A fitted model's guesses (not calculations)

[ML-DFT-HSE06] CaTiN2 (P4/nmm), S_N center (remark: further charges may be stable): (1+/0) CTL above the VBM = 2.0 eV
[ML-DFT-r2SCAN] BaCo10Ge2Rh21 (C2/m): shear modulus = 82 GPa
[ML-DFT-r2SCAN] ZrNi2ZnAl4 (I4/mmm): bulk modulus B = 133 GPa
[ML-DFT-r2SCAN] amorphous SiO2–HfO2 dielectric stack incorporating a layer of Pm–Tl–O with cation fractions of 75% Pm and 25% Tl (remark: a learned potential made the glass; this method failed a lab check; the HfO2 is largely crystalline): threshold voltage shift ΔVth = -0.71 V
[ML-DFT-r2SCAN] (100)-oriented SnGe5Si surface (C2): surface energy σ = 1.0 J/m^2
[ML-DFT-r2SCAN] BaAl14ZnCu4Ni2 (P4/mmm): Drude plasma energy ħΩ_p = 5.1 eV
[ML-r²SCAN+rVV10] amorphous Ti0.37Al0.32Si0.31O1.84 (remark: a learned potential made the glass): mass density (ρ) = 3.0 g cm⁻³
[ML-r²SCAN+U and HSE06] Fe9Ga7O24 (P1): static dielectric constant ε0 = 15
[an ML model of a dielectric-dependent hybrid with spin–orbit coupling] BaTiO3–SrTi0.75Ge0.25O3 heterointerface (substrate: KTa0.25Sb0.75O3(001)) (remark: this method failed a lab check): valence band discontinuity ΔEv (positive if higher in BaTiO3) = 0.1 eV
[ML-DFT-r2SCAN] Sc3MoRh (I4mm), (110) surface: surface energy σ = 1.4 J/m^2
[ML-HSE06 with spin–orbit coupling] Zn0.1875Cd0.8125Se/Hg0.1875Zn0.125Cd0.25Mg0.4375S0.75Se0.25 on Zn0.375Cd0.625Se(001) (remark: this method failed a lab check): conduction band discontinuity ΔEc (positive if higher in Hg0.1875Zn0.125Cd0.25Mg0.4375S0.75Se0.25) = 0.3 eV
[ML-HSE06+D3] MgPd7Te16O40 (P-1): predicted E_gap = 2.8 eV